Estimates, from a fitted model

# ML-estimated elastic modulus [gigapascals]; ML-estimated heat conductivity [W/(m K)]; ML-estimated volume per atom V₀ [Å^3]
Ti₅.₀₀₄Ba₀.₀₆As₂.₄₆₄Ga₀.₄₇₂: 187, 3.7, 16.29
Zr0.06Hf0.94C0.87: 426, 32, 13.07
BaLi₂Sn₂Ge₂: 61, 5.2, 24.2
Ta₀.₅₄Fe₀.₂₇₆C₀.₀₂₄In₀.₁₆: 233, 5.2, 15.96
Ba₀.₃Mg₂.₇Sb₁.₅Bi₀.₄₉Te₀.₀₁: 47.6, 1.6, 28.7
Ba₂Ni₂GaSb: 58, 2.3, 25.8
FeGa₂.₄₁Ge₀.₅₉: 162, 3.8, 15.49
Tl₂Mo₃O₉: 46.4, 2.1, 15.92
Ti₃GaC: 248, 19, 14.18
OsGe: 189, 6.1, 14.63
Sm₂SrGa₂O₇ (#139): 213, 3.0, 12.38
Gd2.21Si2Mg0.79: 123, 3.1, 22.8
CuSi₁₅: 137, 21, 18.26
GdNi3.94B1.06: 195, 23, 12.52
NbCr₁.₉₈Sr₀.₀₂: 206, 25, 14.23
Zn₂HgS₃: 71, 1.5, 21.3
Mn₆Co₁₆B₇: 262, 12, 9.69
Ti₂N₂O: 241, 7.7, 11.14
HfMo: 142, 33, 18.51
BaSm2Y2O7: 169, 1.8, 15.38
SmSiP: 145, 11, 20.6
K0.58Bi1.42O3: 79, 1.4, 16.91
Bi₄O₁₀S₅: 68, 1.5, 15.63
PrFe₂ (#227): 79, 9, 17.62
O₇Yb₂Zr₂: 243, 2.5, 12.62
CuH3B3N2: 52, 4.8, 9.78
ZnPbSi: 56, 19, 22.7
Tb₄BC₃ (#194): 124, 10, 17.31
Sr2YAsN: 114, 7.5, 23.5
Ti₀.₀₅Ta₀.₉₅C₀.₉₄: 508, 44, 11.03
Cr1.8Mn0.2O3: 268, 9, 9.73
B₄Si: 318, 46, 9.71